Estimates for ideal, clean interfaces

{"formula": "cubic Rb2PbCl6(100)/cubic BN(100)", "xc": "surrogate r2SCAN+rVV10", "work of separation (WoS) [J m-2]": 0.54}
{"formula": "Nb(110) coating on SiO2(110) (rutile structure)", "xc": "surrogate r2SCAN+rVV10", "remark": "this method failed a lab check: a work of adhesion's change between two substrates", "interfacial cleavage energy [J m-2]": 1.76}
{"formula": "W(111) [Im-3m]/cubic Pd13Te3(111)", "xc": "surrogate r2SCAN+rVV10", "work of separation (WoS) [J m-2]": 5.13}
{"formula": "cubic BaO(100)/monoclinic ZrSe3(001)", "xc": "surrogate r2SCAN+rVV10", "work of separation (WoS) [J m-2]": 0.44}
{"formula": "cubic Co2MnSn(100)/tetragonal IrO2(110)", "xc": "surrogate r2SCAN+rVV10", "work of separation (WoS) [J m-2]": 3.67}
{"formula": "hexagonal Re(0001)/hexagonal Pd2Si(11-21)", "xc": "surrogate r2SCAN+rVV10", "work of separation (WoS) [J m-2]": 4.24}
{"formula": "hexagonal Ti2AlC(0001)/cubic Cu(110)", "xc": "surrogate r2SCAN+rVV10", "work of separation (WoS) [J m-2]": 4.08}
{"formula": "cubic RuAl(110)/cubic ScAl3(100)", "xc": "surrogate r2SCAN+rVV10", "work of separation (WoS) [J m-2]": 4.01}